TlH8Br4O4S in P-1 by ML-r2SCAN+rVV10 => hole mass 4 m_e
amorphous Sn39Ga34In27 oxide by ML-r2SCAN+rVV10 (remark: a learned potential made the glass) => formation energy -1.8 eV/atom